Wherever a method is named below, the value is a machine-learned estimate of what it would give, not a calculation or measurement. Some random noise has been added.

Based on estimated HSE06, the binding energy (positive if they attract) (between neutral defects) for the (Sn_Si–Sn_Si) defect complex in diamond cubic Si is estimated at 0.2 eV.
The estimated HSE06 binding energy (positive if they attract) (between neutral defects) for a La atom occupying a N lattice site paired with a Mo atom occupying a Si lattice site in sinoite (Si2N2O) is about 2.80 eV.
Estimated r2SCAN+rVV10 predicts the relaxed work of separation (cost per unit area of detaching the film, with the impurity on the more favourable face) for a layer of Pd (001) on a substrate of NbN (001) with 7.2e14 Cl atoms per square centimetre sandwiched between them (remark: this method has passed no lab check, and failed one on pairs that react) to be 0.96 J m-2.
According to estimated r2SCAN, the best-site segregation energy (interface minus semiconductor interior) for one Co atom in an interstitial position at the interface that Si (001) forms with a-HfTiO₄ (remark: an idealized interface; a learned potential made the glass) equals 0.43 eV.
[estimated r2SCAN] The segregation energy (energy change on moving the dopant from inside the semiconductor to its most stable interface site) for a single Co interstitial at the buried interface of V₄As₃ (relaxed from COD 1527137)-covered Si (111) (remark: an idealized interface) is -2.6 eV.
Note that the estimated r2SCAN+rVV10 relaxed work of adhesion for W (110) in contact with Hf-terminated HfB₂ (0001) across an interface containing 0.42 ML of H (remark: this method has passed no lab check, and failed one on pairs that react) is 4.1 J m-2.
For a C interstitial paired with a Zn interstitial in zincblende InP, the estimated HSE06 binding energy E_b (isolated defects minus complex) for neutral pair from neutral constituents is 1.9 eV.
When an interstitial Al atom added to a single B4V defect in Ge (remark: all defects neutral) is treated with estimated HSE06, the stepwise interstitial binding energy is about 5.14 eV.
This section concerns interstitial C where a-Al₀.₆Hf₀.₄O₁.₇ meets SiGe (001) (remark: an idealized interface; a learned potential made the glass), whose interface segregation energy in estimated r2SCAN is -1.1 eV.
[estimated r2SCAN+rVV10] The interfacial work of separation (both surfaces relaxed, impurity retained by the one that binds it more strongly) for the W (110)/ZrC (001) boundary decorated with O at an areal density of 11.3 nm^-2 (remark: this method has passed no lab check, and failed one on pairs that react) is 1.1 J m-2.
The estimated HSE06 prediction for the E_bind (neutral pair from neutral constituents, positive = bound) of the Hf_{i}–Bi_{O} pair in quartz-type GeO2 is about 0.8 eV.
For an interface between Li and Ge (110) containing substitutional S on the Ge site (remark: an idealized interface), the dopant segregation energy at the estimated r2SCAN level of theory is -3.69 eV.
